1. junction between Al0.875Ga0.125As and AlAs0.75P0.25, (001) orientation, at the in-plane lattice constant of GaAs: ML-HSE06 with spin–orbit coupling (remark: this method failed a lab check) VBO (Al0.875Ga0.125As − AlAs0.75P0.25) 0.2 eV